compound  theory  work per unit area to rigidly separate the interface [J m-2]
monolayer h-BN/Fe(110) interface  ML-r2SCAN+rVV10  1.15
monolayer ZrS2/ZrSiSe interface  ML-r2SCAN+rVV10  0.26
monolayer PtSe2/Ru(10-11) interface  ML-r2SCAN+rVV10  2.15
monolayer BiOI/TiSe2 interface  ML-r2SCAN+rVV10  0.24
monolayer BiOBr/Nb2CS2 interface  ML-r2SCAN+rVV10  0.25
monolayer MoSi2N4/Al(110) interface  ML-r2SCAN+rVV10  0.28
monolayer SnS on NiSi2(111)  ML-r2SCAN+rVV10  0.92
monolayer GaSe on Re(0001)  ML-r2SCAN+rVV10  1.00
monolayer MoSSe (Se side down)/Cd(0001) interface  ML-r2SCAN+rVV10  0.46
monolayer BiOCl on Sb(0001)  ML-r2SCAN+rVV10  0.24
monolayer α-In2Se3 (tetrahedral In down)/Cu(100) interface  ML-r2SCAN+rVV10  0.85
monolayer Bi2Se3 on Sc(0001)  ML-r2SCAN+rVV10  5.70
monolayer BiOCl/Co(0001) interface  ML-r2SCAN+rVV10  0.46
monolayer ZrSe2/Td-MoTe2 interface  ML-r2SCAN+rVV10  0.27
monolayer α-In2Se3 (tetrahedral In down) on NiTe2  ML-r2SCAN+rVV10  0.27
monolayer GeS/TiTe2 interface  ML-r2SCAN+rVV10  0.30
monolayer BiOI on CoSi2(111)  ML-r2SCAN+rVV10  0.28
monolayer PbI2/ZrC(100) interface  ML-r2SCAN+rVV10  0.30
monolayer SnO/NbN(100) interface  ML-r2SCAN+rVV10  1.16
monolayer Bi2Te3/In(001) interface  ML-r2SCAN+rVV10  0.42
monolayer PbI2/Cr(110) interface  ML-r2SCAN+rVV10  2.32
monolayer Bi2Se3 on Td-MoTe2  ML-r2SCAN+rVV10  0.26
monolayer GaSe/ZrN(100) interface  ML-r2SCAN+rVV10  1.21
monolayer BiOCl/Tl(10-10) interface  ML-r2SCAN+rVV10  0.30